According to ML-r2SCAN+rVV10, monoclinic C₃H₆ClAs₃ (P2₁/c) has an electron effective mass m* of 1.72 m_e.